Machine-learning estimates, not calculations

Formula, Theory, Remark, Result
orthorhombic SrSn (010) on top of hexagonal Tm (10-10), ML-predicted r2SCAN+rVV10, -, work of interfacial separation 1.2 J m⁻²
Pbcn Mo2C(010) on R-3m SrSn2As2(0001), ML-predicted r2SCAN+rVV10, -, work of interfacial separation 1.8 J m⁻²
Pm-3m CoAl(110) on P-6m2 NbN(10-12), ML-predicted r2SCAN+rVV10, -, work of interfacial separation 3.7 J m⁻²
cubic NbC (100) on top of tetragonal Bi2O2Se (103), ML-predicted r2SCAN+rVV10, this method failed a lab check: work of separation, work of interfacial separation 1.1 J m⁻²
orthorhombic Ir2Si (010) on top of hexagonal Tm (0001), ML-predicted r2SCAN+rVV10, -, work of interfacial separation 4.7 J m⁻²
P6/mmm HfB2(10-11) on P6322 Ni3N(10-11), ML-predicted r2SCAN+rVV10, -, work of interfacial separation 5.1 J m⁻²
cubic InAs (110) on top of rhombohedral RbErO2 (10-14), ML-predicted r2SCAN+rVV10, -, work of interfacial separation 0.5 J m⁻²
hexagonal Re (0001) on top of rhombohedral NaHoS2 (0001), ML-predicted r2SCAN+rVV10, this method failed a lab check: work of separation, work of interfacial separation 0.5 J m⁻²
CsCl-type NdCd (100) on top of cubic SrO (100), ML-predicted r2SCAN+rVV10, this method failed a lab check: work of separation, work of interfacial separation 1.7 J m⁻²
I41/a SrMoO4(112) on P-6m2 GaSe(0001), ML-predicted r2SCAN+rVV10, -, work of interfacial separation 0.3 J m⁻²
face-centered cubic Ag (100) on top of tetragonal CuAlS2 (110), ML-predicted r2SCAN+rVV10, this method failed a lab check: work of separation, work of interfacial separation 0.9 J m⁻²
CuZn (110) bonded to fluorite-type NiSi2 (110), ML-predicted r2SCAN+rVV10, "this method has passed no lab check, and failed one on pairs that react", work of separation (WoS) 2.7 J m⁻²